A fitted model's guesses for known or invented materials (not calculations):

MgNiGe2S6 (C2/c) by ML-r2SCAN+U -> conduction-band effective mass 2.51 m_0
MgCoO3 (Pnma), neutral O vacancy defect (VO), O-rich regime by ML-r2SCAN -> formation enthalpy 1.15 eV
zirconium silicon sulfide contact to molybdenum diselenide monolayer by ML-r2SCAN+rVV10 -> rigid work of separation 0.30 J/m2
MgCu2Pt (Fm-3m) by ML-r2SCAN -> shear modulus 44.5 GPa
Ru3Lu gate electrode on hafnium oxide, with 7 interfacial O atoms per nm² by ML-r2SCAN (remark: a learned potential made the glass; this method failed a lab check) -> eWF 4.39 eV
RaFe4Te4S (P4mm) by ML-r2SCAN+rVV10 -> conduction-band effective mass 3.1 m_0
Mn4Co4Se7S (P21/c) by ML-HSE06 -> estimated energy gap 1.48 eV
LiGa2AsSe2 (I-4m2) by ML-HSEsol -> E_form -0.82 eV/atom